Rough figures, taken from calculations and perturbed at random

Q: What does approximate hybrid DFT (HSE06) give for substitutional C on the O site in hexagonal La2O3 (P-3m1, trigonal) (remark: the host may rearrange around C_O(+2))?
A: The E(2+/0) - E_VBM is 2.53 eV.

Q: What does approximate hybrid DFT (HSE06) give for substitutional Ca on the Y site paired with substitutional Ge on the Y site in bixbyite Y2O3 (remark: some electrons of Ca_Y–Ge_Y(-3) may be the host's own)?
A: The E(2-/3-) - E_VBM is 5.68 eV.

Q: What does approximate hybrid DFT (HSE06) give for Cl on C's site next to P on C's site in 4H-SiC (P63mc)?
A: The E(0/-) - E_VBM is 3.24 eV.

Task: estimate the approximate hybrid DFT (HSE06) result for substitutional N on the O site in zircon-type HfSiO4.
Answer: E(2+/+) - E_VBM 1.26 eV

Task: estimate the approximate hybrid DFT (HSE06) result for substitutional Y on the Zr site paired with the H interstitial in ordered Hf0.5Zr0.5O2 (Pc, monoclinic) (ordered arrangement of the alloy atoms).
Answer: E(+/0) - E_VBM 0.89 eV

Q: What does approximate hybrid DFT (HSE06) give for C on O's site next to Ta on Hf's site in HfO2 (Pca21)?
A: The E(-/3-) - E_VBM is 5.45 eV.

Q: What does approximate hybrid DFT (HSE06) give for substitutional La on the Zr site paired with substitutional Ti on the Zr site in baddeleyite (ZrO2) (remark: the host may rearrange around La_Zr–Ti_Zr(+1))?
A: The E(+/0) - E_VBM is 0.73 eV.

Q: What does approximate hybrid DFT (HSE06) give for a native Si interstitial in diamond cubic Si (Fd-3m, cubic)?
A: The E(2+/0) - E_VBM is 0.12 eV.

Task: estimate the approximate hybrid DFT (HSE06) result for Zn on Al's site next to Zr on Al's site in alpha-Al2O3 (R-3c).
Answer: E(+/0) - E_VBM 0.48 eV

Task: estimate the approximate hybrid DFT (HSE06) result for C on O's site next to S on O's site in alpha-quartz SiO2 (P3221).
Answer: E(+/0) - E_VBM 3.47 eV

Task: estimate the approximate hybrid DFT (HSE06) result for substitutional Al on the Ga site paired with the Be interstitial in wurtzite GaN (remark: at or just beyond a band edge in HSE06).
Answer: E(2+/+) - E_VBM 2.69 eV

Q: What does approximate hybrid DFT (HSE06) give for substitutional Se on the P site paired with substitutional Sn on the In site in cubic InP (F-43m, cubic)?
A: The E(+/0) - E_VBM is 1.39 eV.